At the ML-DFT-r2SCAN level, ZrGa₂CN₂O₄ (Pna2₁) shows a shear modulus G of 33.6 GPa. According to ML-DFT-r2SCAN, a-SiO₂-TiO₂-SrO-Sc₂O₃ (molar ratio 32.1:31:29.9:7) (remark: a learned potential made the glass) has an E_form of -3.23 eV atom⁻¹. At the ML-r2SCAN+rVV10 with HSE06 band edges level, a cubic ZrC(100)/cubic SrCl₂(111) Schottky contact (remark: this method failed a lab check) shows an n-type Schottky barrier height of 2.51 eV. According to ML-DFT-r2SCAN, YPd₃Al₉ (R32) has a ΔHf of -0.69 eV atom⁻¹.